Approximate values: calculated results with some random noise added.

Result for Ti migration by the vacancy mechanism in GaSb (F-43m, zinc-blende, on Ga's site, paired with a vacancy of Ga, charge -2), approximate r²SCAN level, maximum saddle-point energy of jumps in which the solute moves: 0.4 eV.
System: Al on Si's site next to Mg on Si's site in alpha-quartz SiO2 (P3221) (remark: the host may rearrange around Al_Si–Mg_Si(+2); the host may rearrange around Mg_Si(+1); a lower state of Mg_Si(+1) may be missing); functional: approximate HSE06; pairing energy (Fermi energy at the valence band edge, positive if bound): 2.05 eV.
Property: segregation energy per point defect; system: the O-doped Rh Σ19(331) grain boundary (interstitial site 1); approximate r2SCAN (VASP, on a learned potential's structure, coarse mesh) value: -1.1 eV.
When diffusion of interstitial calcium in bulk 2H-WS$_2$ (No. 194, doubly positive) (remark: r2SCAN's barrier changed by -0.29 eV from the smaller supercell to the larger, so it may not be converged in the cell's size) is treated with approximate HSE06, the migration energy in the (0 0 1) plane is about 1.48 eV.
